At the ML-r2SCAN+rVV10 with HSE06 band edges level, Zn(0001) on TiO2(110) (rutile structure) shows a Schottky barrier to the conduction band of 0.5 eV.
According to ML-r2SCAN+rVV10 with HSE06 band edges, Zn(0001) on BeO(11−20) (wurtzite structure) has a Schottky barrier to the conduction band of 4.6 eV.
At the ML-r2SCAN+rVV10 with HSE06 band edges level, Sr(001) on LaScO3(001) (orthorhombic perovskite structure) shows a Schottky barrier to the conduction band of 1.3 eV.
According to ML-r2SCAN+rVV10 with HSE06 band edges, the Ni (111)/BaO (001) interface has a Schottky barrier to the conduction band of 1.4 eV.
According to ML-r2SCAN+rVV10 with HSE06 band edges, Sn(100) on Si-ended La2SiO5(010) (X1 oxyorthosilicate structure) has a Schottky barrier to the conduction band of 2.2 eV.
According to ML-r2SCAN+rVV10 with HSE06 band edges, the Cd (0001)/Al$_2$SiO$_5$ (001) interface has a Schottky barrier to the conduction band of 3.2 eV.
At the ML-r2SCAN+rVV10 with HSE06 band edges level, the Pt (111)/ScN (001) interface shows a Schottky barrier to the conduction band of 0.2 eV.
At the ML-r2SCAN+rVV10 with HSE06 band edges level, the Cu (001)/SrO (001) interface shows a Schottky barrier to the conduction band of 2.2 eV.